Values estimated by a neural network for possibly hypothetical materials (not simulated directly).

amorphous AsSeS (atomic ratio As:Se:S = 39:47:14) by ML-r²SCAN+rVV10 (remark: a learned potential made the glass) => density 4.1 g/cm³